Estimates, from a fitted model

# ML-estimated band gap [eV]; ML-estimated thermal conductivity λ [W/(m K)]
Br0.85Cl0.15Rb: 7.00, 1.89
C$_{20}$H$_{12}$N$_{4}$S$_{2}$Se$_{1.4}$Zr$_{0.6}$: 1.69, 2.78
SbBrO: 2.99, 1.48
Cs$_{2}$ZnS$_{2}$: 4.03, 0.82
TaAg$_{0.92}$K$_{0.08}$Se$_{2}$O$_{7}$: 3.60, 1.51
Y$_{0.96}$In$_{0.04}$ClO: 6.00, 3.74
Rh0.2V0.8Cu3S4: 1.16, 3.57
GaP$_{4}$Se$_{8}$: 1.93, 1.35
Gd$_{2}$Se$_{2}$S: 2.03, 1.48
PbHgGeS4: 2.18, 0.60
CdCuSbS$_{3}$: 1.60, 0.79
Rb4BiAs3Mg7: 0.52, 1.34
NiCoN$_{4}$C$_{4}$: 2.96, 4.60
KLuTe$_{2}$: 2.49, 2.06
TaIn$_{0.86}$Ni$_{0.14}$O$_{4}$ (P2/c): 4.40, 4.83
Ti$_{0.1345}$Fe$_{2.5555}$Al$_{0.19}$O$_{4}$: 2.14, 6.8
KCdI3: 3.09, 0.404
K$_{4}$Zn$_{2}$Cr$_{3}$I$_{9}$Br$_{8}$: 1.63, 0.491
K$_{2}$SnAs$_{2}$: 1.18, 1.27
Cs2Se0.1S0.9: 3.11, 0.62
CaOF: 5.39, 4.01
Hg$_{0.75}$Cd$_{0.25}$Se: 0.45, 0.98
ZnGe$_{2}$As$_{2}$: 0.84, 3.76
K2InAgBr6 (Fm-3m): 2.50, 0.52
La$_{2}$Ba$_{0.02}$Pd$_{1.98}$O$_{5}$ (P4$_{2}$/m): 1.87, 3.46
TbMgPO: 2.21, 4.43
TmAg(PSe3)2: 1.86, 1.92
Y1.2CuSnSb1.8S7: 1.22, 0.74
AlGeSe$_{2}$: 1.80, 4.90
MgZnGeS$_{4}$: 2.96, 1.77
TaS$_{4}$In: 1.53, 2.01
Ca2MgFe6O12: 1.87, 4.83